Estimated by a model fitted to DFT

ML-predicted DFT-HSE06 gives the Sb_B–Cu_i complex in hexagonal BN a pair binding energy for neutral defects (energy cost of separating the pair) of 2.13 eV.